A fitted model's guesses for possibly hypothetical materials (not first-principles results):

According to ML-DD-RSH-CAM, a substitutional Sb impurity at the Fe site in CoFe2Te3 (Imm2, orthorhombic) (remark: further charges may be stable) has a (0/+) defect level above the top of the valence band of 0.8 eV.
According to ML-HSE, Sm on Ag's site in CaMgSiAg4GeTe8 (P-1) (remark: further charges may be stable; 4f levels left out) has a (0/+) defect level above the top of the valence band of 0.7 eV.